WSi2 on Ga2AsP(110)
functional: ML-DFT (r2SCAN)
interface energy: 1.9 J/m^2

La2MnCo2 (Immm)
functional: ML-DFT (r2SCAN)
ħω_p: 2.6 eV